Rough figures, taken from calculations and perturbed at random

Task: estimate the approximate DFT (r2SCAN) result for interstitial Ge (Ge_i) diffusion in cuprite Cu2O (+2 charge state).
Answer: ΔEm for 3D migration 0.55 eV

Q: What does approximate hybrid DFT (HSE06) give for the (C_As + C_As) complex in CuAu-type In0.5Ga0.5As (ordered alloy)?
A: The pair binding energy (energy released on pairing) for (C_As–C_As)^{2-} from C_As^{-} + C_As^{-} is -0.27 eV.

Task: estimate the approximate hybrid DFT (HSE06) result for the (As_Ga + As_Ga) complex in gallium arsenide (GaAs).
Answer: pair binding energy (energy released on pairing) for (As_Ga–As_Ga)^{2+} from As_Ga^{+} + As_Ga^{+} -0.07 eV

Task: estimate the approximate hybrid DFT (HSE06) result for the (As_Si + Ga_Si) complex in α-quartz SiO2.
Answer: E(0/2−) - E_VBM 4.8 eV

Q: What does approximate hybrid DFT (HSE06) give for the (Y_Al + V_N) complex in aluminum nitride (AlN)?
A: The pair binding energy (energy released on pairing) for EF = Ev + Eg/2 is 0.82 eV.

Task: estimate the approximate hybrid DFT (HSE06) result for the (Ga_Si + Si_C) complex in 4H-SiC (remark: Ga_Si–Si_C(+1) can rearrange into a lower defect; Ga_Si–Si_C can rearrange into a lower defect).
Answer: pair binding energy (energy released on pairing) for (Ga_Si–Si_C)^{+} from Ga_Si^{0} + Si_C^{+} 1.34 eV

Q: What does approximate hybrid DFT (HSE06) give for Cl on O's site next to Hf on Ga's site in β-Ga2O3 (space group C2/m)?
A: The pair binding energy (energy released on pairing) for Fermi level at the host's own trapped hole's level is -0.76 eV.

Q: What does approximate hybrid DFT (HSE06) give for the point defect H_i in Ge?
A: The E(+/−) - E_VBM is 0.28 eV.

Q: What does approximate hybrid DFT (HSE06) give for the (In_Ga + O_N) complex in gallium nitride (GaN)?
A: The pair binding energy (energy released on pairing) for n-type limit, EF = Ec is 0.15 eV.

Task: estimate the approximate DFT (r2SCAN) result for Mo migration by the interstitial mechanism in Al2O3 (space group R-3c) (corundum, charge +3, unpaired electrons: 3) (remark: 1 of the search's elastic bands or relaxations gave no result, which could hide a lower path).
Answer: [0 0 1] migration barrier 3.62 eV

Task: estimate the approximate hybrid DFT (HSE06) result for the (Al_Zr + Sr_Hf) complex in ordered Hf0.5Zr0.5O2 (space group #7) (ordered alloy).
Answer: pair binding energy (energy released on pairing) for EF = Ev + Eg/2 -0.15 eV

Task: estimate the approximate hybrid DFT (HSE06) result for the (C_O + Cu_i) complex in m-HfO2 (remark: a level of C_O–Cu_i may be missing).
Answer: pair binding energy (energy released on pairing) for (C_O–Cu_i)^{-} from C_O^{2-} + Cu_i^{+} 1.98 eV

Task: estimate the approximate DFT (r2SCAN) result for interstitial W (W_i) diffusion in fluorite-type CaF2 (+2 charge state) (remark: 4 of the search's elastic bands or relaxations gave no result, which could hide a lower path; r2SCAN's barrier changed by -0.58 eV from the smaller supercell to the larger, so it may not be converged in the cell's size; The program warned of excitonic_instability at the lowest form or on the highest hop, so an electronic state may not be the lowest; At the highest saddle the closed shell isn't the lowest electronic state).
Answer: ΔEm for 3D migration 3.56 eV

Q: What does approximate hybrid DFT (HSE06) give for the (F_O + F_O) complex in cubic Y2O3?
A: The pair binding energy (energy released on pairing) for (F_O–F_O)^{-} from F_O^{-} + F_O^{0} is 0.14 eV.

Q: What does approximate hybrid DFT (HSE06) give for the (Si_As + V_B) complex in cubic BAs?
A: The pair binding energy (energy released on pairing) for p-type limit, EF = Ev is 1.6 eV.

Q: What does approximate hybrid DFT (HSE06) give for the point defect V_Zn in zinc oxide (ZnO)?
A: The E(+/0) - E_VBM is 0.43 eV.